Predictions of a model fitted to DFT

1. tetragonal MnK2As2O7 in P-421m: ML-HSE06 electronic contribution to the dielectric constant 2.51
2. tetragonal V2Ba3O7 in I4/mmm: ML-r2SCAN+rVV10 formation energy per atom -3.03 eV/atom
3. trigonal In2NiTe4 in P-3m1: ML-r2SCAN+rVV10 predicted band gap 0.44 eV
4. Cs12Ag5CuGeTa5Se5S19 in P1, neutral Ag vacancy, Ag-rich: ML-r2SCAN+rVV10 defect formation energy 1.24 eV
5. tetragonal Bi5Rb2KCl2O10 in I-4: ML-r2SCAN (remark: without LO-TO splitting) maximum zone-center phonon frequency (no LO-TO splitting) 648 1/cm
6. crystalline HfWN2/a-Al2O3, interfacial oxygen 4.5 nm⁻²: ML-r2SCAN (remark: a learned potential made the glass; this method failed a lab check) gate electrode EWF 4.67 eV
7. La3CeSc5B2 in P6/mmm: ML-r2SCAN formation energy per atom -0.11 eV/atom
8. Mg4V3Zn2Bi3O18 in Cmcm: ML-GW (G0W0@r2SCAN) predicted band gap 4.94 eV
9. K5Mg2Zn10TeP9 in P-1: ML-HSE06 with spin-orbit coupling where it matters, averaged at 300 K, over all directions average hole effective mass (HSE06) 0.69 m₀
10. amorphous B84N16 oxide: ML-r2SCAN with HSE06's shift (remark: a learned potential made the glass; this method failed a lab check) predicted Tauc bandgap Eg 5.65 eV
11. monoclinic Bi2In2Ba in Cm: ML-r2SCAN+rVV10 plasma frequency 1.45 eV
12. orthorhombic Ta2InS4(010) in Pmm2: ML-r2SCAN γ_surf 0.09 J/m2
13. GaSb/In0.6875Al0.1875Ga0.125As interface, (001) orientation, at the in-plane lattice constant of InAs: ML-HSE06 + SOC (remark: this method failed a lab check) valence band step from the second layer to the first layer 0.61 eV
14. V2PdAl3 in P63/mmc: ML-PBEsol bulk resistivity at room temperature 50 μΩ·cm
15. Ti2AlN/BAs(001) contact: ML-r2SCAN interface energy per unit area -0.37 J/m2
16. InAs1−xSbx (x = 0.0625)/In0.625Al0.375As0.75Sb0.25 interface, (001) orientation, at the in-plane lattice constant of In0.5Al0.5As: ML-HSE06 + SOC (remark: this method failed a lab check) valence band step from the second layer to the first layer 0.03 eV